Calculated results with some random noise added

α-quartz SiO2, Sn on Si's site next to Sn on Si's site / approximate HSE06 / complex binding energy for total charge -1 0.52 eV
4H-SiC (space group P63mc), F_C-V_Si complex / approximate HSE06 (remark: v_Si can rearrange into a lower defect) / binding energy (positive if they attract) (F_C(+1) + v_Si(-3) → F_C–v_Si(-2)) 4.94 eV